These calculated values have been blurred a little, so none is exact

ferroelectric orthorhombic hafnium oxide, titanium–vacancy complex (Ti_{Hf}–V_{Hf}); approximate hybrid DFT (HSE06) (remark: Ti_Hf–v_Hf(-4) may not be converged; Ti_Hf–v_Hf can rearrange into a lower defect); (−2/−4) transition level below the conduction band: 4.11 eV